Machine-learning estimates, not calculations

At the ML-predicted r2SCAN+rVV10 level, the tetragonal zirconia-type ZrO2(101)/Be(0001) interface (remark: this method failed a lab check: a work of adhesion's change between two substrates) shows a reversible work per unit area to separate the interface into two free surfaces of 1.36 J/m2.

At the ML-predicted r2SCAN+rVV10 level, Sr(001) on Ca-ended CaSnO3(010) (orthorhombic perovskite structure) (remark: this method failed a lab check: a work of adhesion's change between two substrates) shows a reversible work per unit area to separate the interface into two free surfaces of 1.1 J/m2.

According to ML-predicted r2SCAN+rVV10, the ThO2(111)/Pd(111) interface (remark: this method failed a lab check: a work of adhesion's change between two substrates) has a reversible work per unit area to separate the interface into two free surfaces of 1.31 J/m2.

At the ML-predicted r2SCAN+rVV10 level, the NbAu2(11-20)/TiO(20-1) interface shows a work per unit area to separate the interface into two free surfaces of 2.87 J/m2.

According to ML-predicted r2SCAN+rVV10, the TlBiTe2(01-12)/BaS3(100) interface has a work per unit area to separate the interface into two free surfaces of 0.38 J/m2.

According to ML-predicted r2SCAN+rVV10, the CuSe2(101)/TiSi(001) interface has a work per unit area to separate the interface into two free surfaces of 1.87 J/m2.

According to ML-predicted r2SCAN+rVV10, the PbTe(110)/Ca3SnO(110) interface has a work per unit area to separate the interface into two free surfaces of 1.24 J/m2.

At the ML-predicted r2SCAN+rVV10 level, the HoRh(110)/CaCl2(110) interface (remark: this method failed a lab check: work of separation) shows a work per unit area to separate the interface into two free surfaces of 0.68 J/m2.

According to ML-predicted r2SCAN+rVV10, the Ni3S2(10-11)/ilmenite-type CaSnO3(01-12) interface (remark: this method failed a lab check: work of separation) has a work per unit area to separate the interface into two free surfaces of 1.13 J/m2.

According to ML-predicted r2SCAN+rVV10, R-3m AgScO2(0001) on P63/mmc Na3Sb(0001) has a work per unit area to separate the interface into two free surfaces of 2.28 J/m2.

At the ML-predicted r2SCAN+rVV10 level, the Nb3Pt(100)/TaGe2(10-11) interface shows a work per unit area to separate the interface into two free surfaces of 4.05 J/m2.

According to ML-predicted r2SCAN+rVV10, Fm-3m Al(110) on Fm-3m Ca(111) has a work per unit area to separate the interface into two free surfaces of 1.66 J/m2.

According to ML-predicted r2SCAN+rVV10, the NdMg2(111)/Rb2S(111) interface (remark: this method failed a lab check: work of separation) has a work per unit area to separate the interface into two free surfaces of 0.5 J/m2.

According to ML-predicted r2SCAN+rVV10, Ag(001) on MgSiN2(100) (β-NaFeO2 structure) (remark: this method failed its lab check) has a reversible work per unit area to separate the interface into two free surfaces of 1.3 J/m2.

At the ML-predicted r2SCAN+rVV10 level, R-3m CuInO2(11-20) on R-3m B(01-12) shows a work per unit area to separate the interface into two free surfaces of 3.11 J/m2.

According to ML-predicted r2SCAN+rVV10, Pnma Cr3C2(001) on Fm-3m Co2FeAl(100) has a work per unit area to separate the interface into two free surfaces of 5.32 J/m2.

At the ML-predicted r2SCAN+rVV10 level, the Th(110)/ferroelectric orthorhombic ZrO2(100) interface (remark: this method failed a lab check: work of separation) shows a work per unit area to separate the interface into two free surfaces of 1.53 J/m2.

According to ML-predicted r2SCAN+rVV10, Cmcm TlI(010) on I41/amd ZrSiO4(110) has a work per unit area to separate the interface into two free surfaces of 0.4 J/m2.

At the ML-predicted r2SCAN+rVV10 level, the TaN(10-11) [P-6m2]/La2O2S(0001) interface (remark: this method failed a lab check: work of separation) shows a work per unit area to separate the interface into two free surfaces of 2.15 J/m2.

At the ML-predicted r2SCAN+rVV10 level, Pnma LaScO3(100) on F-43m InP(110) shows a work per unit area to separate the interface into two free surfaces of 1.33 J/m2.

At the ML-predicted r2SCAN+rVV10 level, the Y3Ge4(001)/Ir(110) interface shows a work per unit area to separate the interface into two free surfaces of 4.24 J/m2.

According to ML-predicted r2SCAN+rVV10, the CaPdF6(01-12)/Zn2PN3(100) interface has a work per unit area to separate the interface into two free surfaces of 1.02 J/m2.

At the ML-predicted r2SCAN+rVV10 level, Fm-3m Au(100) on I4/m Ta4N5(100) shows a work per unit area to separate the interface into two free surfaces of 2.33 J/m2.

At the ML-predicted r2SCAN+rVV10 level, the YPt2(110)/SiGe(110) interface (remark: this method failed a lab check: work of separation) shows a work per unit area to separate the interface into two free surfaces of 2.69 J/m2.